* Ba4YBi3O12 (barium yttrium bismuth oxide) in Im-3m, cubic: ML-r²SCAN vibrational free energy (50 K) 44 meV/atom
* Sc2Co3Sn in P63/mmc: ML-r²SCAN vibrational free energy (50 K) 32 meV/atom